Surrogate-model predictions

P63/mmc VP(10-10) on P6/mmm ScB2(10-11) by ML-estimated r2SCAN+rVV10 → interface separation energy 2.6 J/m²
trigonal ZrTe2 (0001)/tetragonal CoPt (001) by ML-estimated r2SCAN+rVV10 → interface separation energy 1.4 J/m²
hexagonal LaGa2 (10-12)/hexagonal Mn5Ge3 (10-10) by ML-estimated r2SCAN+rVV10 → interface separation energy 2.1 J/m²
cubic ScSb (100)/cubic PbS (110) by ML-estimated r2SCAN+rVV10 (remark: this method failed a lab check: work of separation) → interface separation energy 0.8 J/m²
tetragonal TlInTe2 (110)/tetragonal GeO2 (100) by ML-estimated r2SCAN+rVV10 → interface separation energy 0.4 J/m²
Pnma BaCl2(001) on P63mc BeO(10-10) by ML-estimated r2SCAN+rVV10 → interface separation energy 0.5 J/m²
Cmcm VB(010) on I4/mmm SrGa4(112) by ML-estimated r2SCAN+rVV10 → interface separation energy 3.2 J/m²
D022 NbGa3 (101)/hexagonal Ru7B3 (10-10) by ML-estimated r2SCAN+rVV10 → interface separation energy 4.1 J/m²
cubic CoSi2 (110)/L12 VIr3 (111) by ML-estimated r2SCAN+rVV10 → interface separation energy 4.7 J/m²
orthorhombic ZrPtGe (001)/tetragonal K2HgO2 (110) by ML-estimated r2SCAN+rVV10 (remark: this method failed a lab check: work of separation) → interface separation energy 1.4 J/m²
fcc Ag (100)/rhombohedral Cs2O (0001) by ML-estimated r2SCAN+rVV10 (remark: this method failed a lab check: work of separation) → interface separation energy 0.4 J/m²
Fm-3m ZrO2(110) on I4/mmm Th2N2Te(103) by ML-estimated r2SCAN+rVV10 → interface separation energy 1.5 J/m²
fcc Cu (110)/L12 ScRh3 (100) by ML-estimated r2SCAN+rVV10 → interface separation energy 3.7 J/m²
TaN (11-20) [P-62m]/orthorhombic Ca2Ga2O5 (010) by ML-estimated r2SCAN+rVV10 (remark: this method failed a lab check: work of separation) → interface separation energy 1.7 J/m²
marcasite-type CuSe2 (010)/tetragonal LiOH (001) by ML-estimated r2SCAN+rVV10 (remark: this method failed a lab check: work of separation) → interface separation energy 0.2 J/m²
cubic HfB12 (111)/C15 LuIr2 (111) by ML-estimated r2SCAN+rVV10 → interface separation energy 6 J/m²
antifluorite Be2C (111)/cubic Mg2Ge (110) by ML-estimated r2SCAN+rVV10 → interface separation energy 0.5 J/m²
cubic LaB6 (111)/trigonal HfTe2 (0001) by ML-estimated r2SCAN+rVV10 → interface separation energy 0.5 J/m²
tetragonal CuAu (101)/orthorhombic BaPdS2 (010) by ML-estimated r2SCAN+rVV10 (remark: this method failed a lab check: work of separation) → interface separation energy 1 J/m²
Fm-3m Fe3Si(110) on Pm-3m ScRh3(110) by ML-estimated r2SCAN+rVV10 → interface separation energy 4.6 J/m²
cubic GaP (110)/cubic Cu3NbSe4 (110) by ML-estimated r2SCAN+rVV10 → interface separation energy 0.9 J/m²
interface between Ag (111) and Mo-terminated SrMoO3 (001) by ML-estimated r2SCAN+rVV10 (remark: this method has passed no lab check, and failed one on pairs that react) → work of interfacial separation per unit area 1.3 J/m²
hexagonal Pt2B (10-10)/C15 YNi2 (111) by ML-estimated r2SCAN+rVV10 → interface separation energy 3.8 J/m²
cubic Yb (100)/orthorhombic Ru2Si (001) by ML-estimated r2SCAN+rVV10 → interface separation energy 2.8 J/m²